{"formula": "PtSnF6", "sg": "C2/m", "xc": "ML-r²SCAN+rVV10", "average electron effective mass [m0]": 1.79}
{"formula": "MnInO(AsO4)", "sg": "P21/c", "xc": "ML-r²SCAN+U+rVV10", "remark": "without LO-TO splitting", "highest-frequency Γ mode without LO–TO splitting [cm⁻¹]": 868}
{"formula": "Zn3Fe2GeTe8", "sg": "Pc", "xc": "ML-r2SCAN", "bulk modulus B0 [GPa]": 30.9}
{"formula": "Ag4SbTe5", "sg": "C2/m", "xc": "ML-r2SCAN", "predicted band-gap energy [eV]": 0.00}
{"formula": "Sc3HfSn8", "sg": "P-1", "case": "(001)-oriented surface", "xc": "ML-r2SCAN", "surface energy γ [J/m^2]": 0.83}
{"formula": "NiAl(111) [Pm-3m]/MgO(100) [Fm-3m]", "xc": "ML-r²SCAN+rVV10", "remark": "this method failed a lab check", "work of separation (WoS) [J/m^2]": 1.22}
{"formula": "PtO(SO4)", "sg": "Pnma", "xc": "ML-HSE06", "ε(0)": 8.1}
{"formula": "SrZnGe2", "sg": "P2_1/m", "xc": "ML-r²SCAN+rVV10", "bulk modulus B0 [GPa]": 60}
{"formula": "amorphous Ru0.7Si0.3O2 on GaN", "xc": "ML-r²SCAN with hybrid band edges", "remark": "a learned potential made the glass; this method failed a lab check", "conduction band offset (Ru0.7Si0.3O2 relative to GaN) [eV]": 0.76}
{"formula": "TbMgGaSe4", "sg": "Imma", "xc": "ML-HSE06", "remark": "4f levels left out", "predicted band-gap energy [eV]": 0.68}
{"formula": "Li2Hf3Pd2AuIn3", "sg": "P3m1", "xc": "ML-HSEsol", "electronic part of the relative permittivity (εel)": 18.4}
{"formula": "CuGa2 deposited on AlN(0001)", "xc": "ML-r2SCAN", "interface energy per unit area [J/m^2]": 1.54}
{"formula": "Be2Zn3Hg3GeSe10", "sg": "P-1", "xc": "ML-r2SCAN", "predicted band-gap energy [eV]": 1.10}
{"formula": "CePd2Si", "sg": "Pnma", "xc": "ML-r2SCAN", "shear modulus G [GPa]": 37.3}
{"formula": "ML Bi2Se3/Pd(110) interface", "xc": "ML-r²SCAN+rVV10 with HSE06 band edges", "remark": "this method failed a lab check", "n-type SBH [eV]": -0.43}
{"formula": "Ag2GaBO4", "sg": "Cmc2_1", "xc": "ML-r²SCAN+U and HSE06", "electronic part of the relative permittivity (εel)": 4.05}
{"formula": "Mg2MnAg12Br18F3", "sg": "P-3m1", "xc": "ML-HSE06", "predicted band-gap energy [eV]": 0.00}
{"formula": "YCo2Si3", "sg": "R-3m", "case": "(01-18)-oriented surface", "xc": "ML-r2SCAN", "surface energy γ [J/m^2]": 1.64}
{"formula": "TaFeZn", "sg": "Pnma", "case": "(101)-oriented surface", "xc": "ML-r2SCAN", "work function [eV]": 4.40}
{"formula": "Sm15Mn2Bi3Ir4", "sg": "R3m", "xc": "ML-r2SCAN", "shear modulus G [GPa]": 27.3}
{"formula": "HgMgS (Hg fraction 0.1875)/In0.3125Al0.6875As0.8125P0.1875 heterojunction, (110) orientation, at the in-plane lattice constant of Ge", "xc": "ML-HSE06 + SOC", "remark": "this method failed a lab check", "ΔEv (Hg0.1875Mg0.8125S relative to In0.3125Al0.6875As0.8125P0.1875) [eV]": -1.74}
{"formula": "a-Ge0.43Sb0.09Se0.48", "xc": "ML-HSE06", "remark": "a learned potential made the glass", "predicted band gap excluding tail states [eV]": 1.70}
{"formula": "Sr23BeHf4O32", "sg": "Cmmm", "case": "(021)-oriented surface", "xc": "ML-r2SCAN", "ionisation energy [eV]": 3.83}
{"formula": "Ca2Si(100) [Pnma]/LaH2(111) [Fm-3m]", "xc": "ML-r²SCAN+rVV10", "remark": "this method failed a lab check", "work of separation (WoS) [J/m^2]": 0.90}